Calculated results with some random noise added

Within approximate HSE06, the N self-interstitial next to a S-for-N substitution in wurtzite GaN in P6₃mc is found to have an association energy for S(N)⁺ + Nᵢ⁰ -> (S(N)–Nᵢ)⁺ (> 0 is attractive) of -1.21 eV.
Within approximate HSE06, C on Si's site next to interstitial Na in alpha-quartz SiO2 in P3221 (remark: the host may rearrange around C_Si–Na_i(-1); C_Si–Na_i can rearrange into a lower defect; the host may rearrange around Na_i(-1)) is found to have an association energy for C(Si)⁰ + Naᵢ⁻ -> (C(Si)–Naᵢ)⁻ (> 0 is attractive) of 1.93 eV.